# ML estimates for real and hypothetical materials (not simulated directly)

[ML-r2SCAN+U shifted to the HSE06 gap] Nb₃FeO₅F₅ (No. 37): long-wavelength refractive index = 2.14
[ML-r2SCAN shifted to the HSE06 gap] BiZrNbO₆ (No. 163): long-wavelength refractive index = 2.30
[ML-r2SCAN shifted to the HSE06 gap] Ho₂Ti₃AlO₉ (No. 9): long-wavelength refractive index = 2.18
[ML-r2SCAN shifted to the HSE06 gap] Na₂Mg₂As₃O₉N (No. 198): long-wavelength refractive index = 1.66
[ML-r2SCAN+rVV10 shifted to the HSE06 gap] CuVCl₆ (No. 12): long-wavelength refractive index = 2.33
[ML-r2SCAN+rVV10 shifted to the HSE06 gap] SrPr₂Se₄ (No. 166): long-wavelength refractive index = 2.52
[ML-r2SCAN+rVV10 shifted to the HSE06 gap] Rb₂AsCl₅ (No. 107): long-wavelength refractive index = 1.82
[ML-r2SCAN shifted to the HSE06 gap] Mg2Si2GeMo2O10 (P-1): long-wavelength refractive index = 1.95
[ML-r2SCAN+U shifted to the HSE06 gap] Co₂(TlO₄)(OH) (No. 58): long-wavelength refractive index = 2.48
[ML-r2SCAN+rVV10 shifted to the HSE06 gap] B12H13Cl3O (P21): long-wavelength refractive index = 1.73
[ML-r2SCAN shifted to the HSE06 gap] Cu2Co2GeS6 (C2/m): long-wavelength refractive index = 3.38
[ML-r2SCAN+rVV10 shifted to the HSE06 gap] K2Th2Te5 (Cmce): long-wavelength refractive index = 2.99
[ML-r2SCAN shifted to the HSE06 gap] K₂BaCd₂O₄ (No. 12): long-wavelength refractive index = 1.87
[ML-r2SCAN+U shifted to the HSE06 gap] Cs₃V₄O₈(RuO₃)₂Cl (No. 58): long-wavelength refractive index = 2.09
[ML-r2SCAN+U shifted to the HSE06 gap] BaCa₂Mo₉Se₂O₂₂ (No. 139): long-wavelength refractive index = 2.85
[ML-r2SCAN+U shifted to the HSE06 gap] Al2V3SiO10 (C2/m): long-wavelength refractive index = 2.32
[ML-r2SCAN+U shifted to the HSE06 gap] Na₃Cr(BO₃)(VO₄) (No. 11): long-wavelength refractive index = 1.84
[ML-r2SCAN+rVV10 shifted to the HSE06 gap] Li₂SrCaBi₂ (No. 164): long-wavelength refractive index = 3.26
[ML-r2SCAN shifted to the HSE06 gap] Ho2HfS5 (Pnma): long-wavelength refractive index = 2.78
[ML-r2SCAN+rVV10 shifted to the HSE06 gap] Rb₈RhBr₅Cl₅ (No. 216): long-wavelength refractive index = 1.594
[ML-r2SCAN+rVV10 shifted to the HSE06 gap] Na₂SnBr₆ (No. 128): long-wavelength refractive index = 1.89
[ML-r2SCAN+rVV10 shifted to the HSE06 gap] Cs₂BaThS₄ (No. 10): long-wavelength refractive index = 2.10
[ML-r2SCAN shifted to the HSE06 gap] MoO3 (P4/nmm): long-wavelength refractive index = 2.54
[ML-r2SCAN shifted to the HSE06 gap] KVO₂(ClO₃)₂ (No. 14): long-wavelength refractive index = 1.80